Estimates, from a fitted model

For each compound: ML-estimated elastic stiffness constant C12 [GPa]; ML-estimated Debye temperature [kelvin]
ZnH, 47 330
TlP, 43 200
Sb2Te2.91S0.09, 20 160
Cu0.1W0.9, 200 360
NiAg3, 100 250
NiIF, 32 200
Mn2.43Fe0.47Ca0.096Cd0.024Al1.98Si3O12, 110 720
TbO6, 22 250
Eu0.28Ir0.72, 120 200
Co0.84Pt1.16, 130 310
CuGa4, 40 320
Ge0.4Sn0.6 (I4_1/amd, No. 141), 42 240
Mg0.99Pd0.01O2H2 (P-3m1, No. 164), 41 580
Mg0.95Mn0.05O2H2, 44 570
Mg0.97Ga0.03, 24 390
Cd3SiP8, 44 320